Properties predicted by machine learning for known or invented materials.

[ML-HSE06] orthorhombic MgCd₂Te₃ (Imm2), Te antisite on the Cd site (remark: further charges may be stable): charge-state transition level (0/-) referenced to the VBM = 1.55 eV
[ML-HSE06] monoclinic Mg₃₀HgZnSe₃₁ (Pm): predicted bandgap energy = 2.38 eV